Estimates, from a fitted model

# ML-estimated heat of formation [eV/atom]; ML-estimated Debye temperature [K]; ML-estimated incompressibility [GPa]; ML-estimated elastic modulus E [gigapascals]
TiCu2: -0.11 372 134 145
Be3Sb2S8: -0.66 286 30.2 48.1
PtSrF6: -2.54 203 25.6 31.4
Eu5Al9: -0.43 305 59 94
CrSe2O5: -1.34 326 38.1 65
DyTlSe2: -1.51 181 42.3 60
Fe2TiGe: -0.46 569 197 320
Yb2Zr2S7: -1.98 288 70 87
AgPb2F5: -2.01 194 46.3 44.6
ferric sulfide: -0.54 376 62 95
AlLaP2: -1.25 373 77 100
Al3Gd: -0.45 358 73 115
ScSbO4: -2.65 611 201 256
B3Pt5: -0.20 260 247 185
CeYb3K2F14: -4.05 319 61 81
CeBr2: -2.07 155 20.9 28.5
NdBFe2O6: -2.54 496 168 177
Ga4Se: -0.28 253 47.4 71
V2Te3O8: -1.66 308 42.0 76
Nd8Sb2O15: -3.26 345 115 125
PdRu: 0.07 406 239 283
Rh2Al: -0.68 382 210 216
La3V3Bi2O15: -2.74 338 99 103
cobalt(III) bromide: -0.59 147 14.9 23.3